Output of a DFT surrogate for possibly hypothetical materials

[ML-r2SCAN+rVV10] Zr0.83Nb0.12Al0.05O2.04 glass (remark: a learned potential made the glass): formation energy = -3.54 eV/atom
[ML-r2SCAN meta-GGA] Zr0.69W0.14B0.12P0.05 glass (remark: a learned potential made the glass): formation energy = -0.11 eV/atom
[ML-r2SCAN+rVV10] La0.53Bi0.24Te0.23O1.61 glass (remark: a learned potential made the glass): formation energy = -2.53 eV/atom
[ML-r2SCAN+rVV10] amorphous Li79Ge11W10 oxide (remark: a learned potential made the glass): formation energy = -2.25 eV/atom
[ML-r2SCAN+rVV10] silicon-carbon-hydrogen glass (6 at.% Si, 85 at.% C and 9 at.% H, mass density 2.051 g cm⁻³) (remark: a learned potential made the glass): formation energy = 0.49 eV/atom
[ML-r2SCAN+rVV10] amorphous Hf37Al33Y30 oxynitride with 48% N (remark: a learned potential made the glass): formation energy = -2.60 eV/atom
[ML-r2SCAN+rVV10] amorphous Ga59Zr34Ta7 oxide (remark: a learned potential made the glass): formation energy = -2.70 eV/atom
[ML-r2SCAN+rVV10] Ta0.53Al0.34Ti0.07Si0.06O2.1 glass (remark: a learned potential made the glass): formation energy = -3.08 eV/atom
[ML-r2SCAN+rVV10] Zr0.68Y0.25Lu0.07O1.84 glass (remark: a learned potential made the glass): formation energy = -3.74 eV/atom
[ML-r2SCAN meta-GGA] Cu0.73Zr0.27 glass (remark: a learned potential made the glass): formation energy = -0.07 eV/atom
[ML-r2SCAN+rVV10] Sn0.54Ga0.32Hf0.1W0.04O1.88 glass (remark: a learned potential made the glass): formation energy = -2.03 eV/atom
[ML-r2SCAN+rVV10] Ta0.46Al0.32Si0.22O2.07 glass (remark: a learned potential made the glass): formation energy = -3.04 eV/atom
[ML-r2SCAN+rVV10] Sb0.44Te0.38S0.18 glass (remark: a learned potential made the glass): formation energy = -0.05 eV/atom
[ML-r2SCAN+rVV10] amorphous Si63Al17Ti14Zr6 oxide (remark: a learned potential made the glass): formation energy = -3.06 eV/atom
[ML-r2SCAN+rVV10] amorphous N74P10Al8Ti8 oxynitride with 69% N (remark: a learned potential made the glass): formation energy = -0.92 eV/atom
[ML-r2SCAN+rVV10] Ga0.81Sn0.19O1.59 glass (remark: a learned potential made the glass): formation energy = -1.94 eV/atom
[ML-r2SCAN meta-GGA] amorphous Mo83Zr17 (remark: a learned potential made the glass): formation energy = 0.26 eV/atom
[ML-r2SCAN+rVV10] Si0.82B0.14Ca0.04O1.89 glass (remark: a learned potential made the glass): formation energy = -2.93 eV/atom
[ML-r2SCAN+rVV10] amorphous Se26Te74 (remark: a learned potential made the glass): formation energy = 0.11 eV/atom
[ML-r2SCAN+rVV10] Te0.59Na0.18Bi0.14Si0.09O1.66 glass (remark: a learned potential made the glass): formation energy = -1.41 eV/atom
[ML-r2SCAN+rVV10] amorphous C96Zr4 at 1.626 g/cm³ (remark: a learned potential made the glass): formation energy = 0.51 eV/atom
[ML-r2SCAN+rVV10] amorphous Ge10Se37S53 (remark: a learned potential made the glass): formation energy = 0.00 eV/atom
[ML-r2SCAN+rVV10] Co0.48As0.31Te0.21 glass (remark: a learned potential made the glass): formation energy = -0.03 eV/atom
[ML-r2SCAN+rVV10] Sb0.47Te0.31Se0.14Ge0.08 glass (remark: a learned potential made the glass): formation energy = 0.01 eV/atom
[ML-r2SCAN+rVV10] silicon-carbon-nitrogen-hydrogen glass (36 at.% Si, 33 at.% C, 16 at.% N and 15 at.% H, mass density 2.253 g cm⁻³) (remark: a learned potential made the glass): formation energy = -0.10 eV/atom
[ML-r2SCAN+rVV10] Ta0.69La0.18Nb0.13O2.32 glass (remark: a learned potential made the glass): formation energy = -3.16 eV/atom
[ML-r2SCAN+rVV10] amorphous Mo52Ti26Hf22 oxide (remark: a learned potential made the glass): formation energy = -2.81 eV/atom
[ML-r2SCAN+rVV10] Te0.58Ti0.24Ge0.14Al0.04O1.98 glass (remark: a learned potential made the glass): formation energy = -1.76 eV/atom
[ML-r2SCAN+rVV10] Te0.54Se0.21Ge0.18Ga0.07 glass (remark: a learned potential made the glass): formation energy = -0.08 eV/atom
[ML-r2SCAN+rVV10] ZnInGaOx glass (Zn:In:Ga = 44:44:12) (remark: a learned potential made the glass): formation energy = -1.71 eV/atom
[ML-r2SCAN+rVV10] amorphous Si49Ti22B15Ca14 oxide (remark: a learned potential made the glass): formation energy = -3.04 eV/atom
[ML-r2SCAN+rVV10] amorphous Hf67Al22H11 at 2.957 g/cm³ (remark: a learned potential made the glass): formation energy = 0.08 eV/atom